At the ML-r²SCAN+rVV10 level, the ML WS2/CoSi2(110) interface shows an unrelaxed separation energy per unit area of 0.45 J/m².

At the ML-r²SCAN+rVV10 level, monolayer α-In2Se3 (octahedral In down) on MoSi2(110) shows an unrelaxed separation energy per unit area of 1.24 J/m².

According to ML-r²SCAN+rVV10, the ML HfS2/Co(10-10) interface has an unrelaxed separation energy per unit area of 1.44 J/m².

At the ML-r²SCAN+rVV10 level, the ML MoSi2N4/Pt(110) interface shows an unrelaxed separation energy per unit area of 0.72 J/m².

According to ML-r²SCAN+rVV10, the ML MoSi2N4/Nb2CS2 interface has an unrelaxed separation energy per unit area of 0.33 J/m².

According to ML-r²SCAN+rVV10, monolayer BiOCl on ZrSiSe has an unrelaxed separation energy per unit area of 0.22 J/m².

At the ML-r²SCAN+rVV10 level, the ML ZrS2/Au(100) interface shows an unrelaxed separation energy per unit area of 0.73 J/m².

At the ML-r²SCAN+rVV10 level, the ML SnS2/Ag(111) interface shows an unrelaxed separation energy per unit area of 0.88 J/m².

At the ML-r²SCAN+rVV10 level, the ML arsenene/Pb(111) interface shows an unrelaxed separation energy per unit area of 0.41 J/m².

At the ML-r²SCAN+rVV10 level, monolayer InSe on Tl(0001) shows an unrelaxed separation energy per unit area of 0.40 J/m².

According to ML-r²SCAN+rVV10, the ML InSe/Ru(11-20) interface has an unrelaxed separation energy per unit area of 4.27 J/m².

According to ML-r²SCAN+rVV10, the ML SnO/Ta(111) interface has an unrelaxed separation energy per unit area of 2.27 J/m².

At the ML-r²SCAN+rVV10 level, the ML arsenene/Cu(111) interface shows an unrelaxed separation energy per unit area of 1.22 J/m².

At the ML-r²SCAN+rVV10 level, the ML ZrSe2/Au(100) interface shows an unrelaxed separation energy per unit area of 0.75 J/m².

According to ML-r²SCAN+rVV10, the ML BiOI/TiTe2 interface has an unrelaxed separation energy per unit area of 0.22 J/m².

According to ML-r²SCAN+rVV10, the ML WSe2/Rh(111) interface has an unrelaxed separation energy per unit area of 1.26 J/m².

At the ML-r²SCAN+rVV10 level, monolayer WSSe (S side down) on VTe2 shows an unrelaxed separation energy per unit area of 0.29 J/m².

According to ML-r²SCAN+rVV10, the ML SnO/Pt(111) interface has an unrelaxed separation energy per unit area of 2.43 J/m².

At the ML-r²SCAN+rVV10 level, monolayer SnO on TiSe2 shows an unrelaxed separation energy per unit area of 0.24 J/m².

At the ML-r²SCAN+rVV10 level, the ML Bi2Te3/Fe(110) interface shows an unrelaxed separation energy per unit area of 2.30 J/m².

At the ML-r²SCAN+rVV10 level, the ML SnSe/Ir(100) interface shows an unrelaxed separation energy per unit area of 2.93 J/m².

According to ML-r²SCAN+rVV10, monolayer MoTe2 on Au(111) has an unrelaxed separation energy per unit area of 0.77 J/m².

At the ML-r²SCAN+rVV10 level, the ML WS2/NbN(100) interface shows an unrelaxed separation energy per unit area of 1.01 J/m².

At the ML-r²SCAN+rVV10 level, the ML GaS/Pt(111) interface shows an unrelaxed separation energy per unit area of 0.82 J/m².